Surrogate-model predictions

| Formula | Method | Remark | Ideal work of separation [J/m^2] |
|---|---|---|---|
| Fm-3m ScSb(100) on Cmcm YSi(111) | ML-predicted r²SCAN+rVV10 | - | 1.3 |
| NdPt2(110) [Fd-3m]/TmMg(110) [Pm-3m] | ML-predicted r²SCAN+rVV10 | - | 3.4 |
| LaNi2(100) [Fd-3m]/InN(0001)A [P63mc] | ML-predicted r²SCAN+rVV10 | this method failed a lab check: work of separation | 3.2 |
| Nb5N6(10-10) [P63/mcm]/BaO2(001) [I4/mmm] | ML-predicted r²SCAN+rVV10 | this method failed a lab check: work of separation | 3.7 |
| Mg(0001)/Si3N4(0001) (α-silicon nitride structure) | ML-predicted r²SCAN+rVV10 | this method failed its lab check | 1.7 |
| P213 CoSi(110) on I4/mcm Ta5Ge3(110) | ML-predicted r²SCAN+rVV10 | - | 3.8 |
| P4/nmm NdSF(001) on P41212 MgAs4(101) | ML-predicted r²SCAN+rVV10 | - | 0.6 |
| Al(111) [Fm-3m]/ScNiBi(110) [F-43m] | ML-predicted r²SCAN+rVV10 | this method failed a lab check: work of separation | 1.8 |
| LaGa2(10-11) [P6/mmm]/B6As(01-12) [R-3m] | ML-predicted r²SCAN+rVV10 | this method failed a lab check: work of separation | 2.2 |
| Pnma PtSi(100) on Im-3m W(100) | ML-predicted r²SCAN+rVV10 | - | 4.8 |
| BaMoO3(100) [Pm-3m]/LaGa2(10-12) [P6/mmm] | ML-predicted r²SCAN+rVV10 | - | 2.2 |
| TiRu(110) [Pm-3m]/TaB2(10-11) [P6/mmm] | ML-predicted r²SCAN+rVV10 | - | 4.5 |